# Output of a DFT surrogate for real and hypothetical materials (not calculations)

Task: estimate the ML-r²SCAN result for Cu2PdAu (space group P4/mmm).
Answer: predicted band gap 0.0 eV

Q: What does ML-r²SCAN give for CaTiGaAg2Se3S2 (space group P-1) (remark: without LO-TO splitting)?
A: The highest zone-center phonon frequency is 345 cm⁻¹.

Q: What does ML-r²SCAN+rVV10 give for ScPSe4 (space group P-1)?
A: The mean electron effective mass is 0.9 electron masses.

Q: What does ML-r²SCAN+rVV10 with HSE06 band edges give for N on O's site in RbKO (space group I4/mmm) (remark: further charges may be stable)?
A: The transition level above valence band (0/-1) is 2.7 eV.